DyRh3B(100) [I-4m2] was studied in ML-r²SCAN, where its vacuum work function equals 4.18 eV.
BaGa2O4 (barium gallate) [Cc] was studied in ML-HSE06, where its electronic dielectric constant equals 3.08.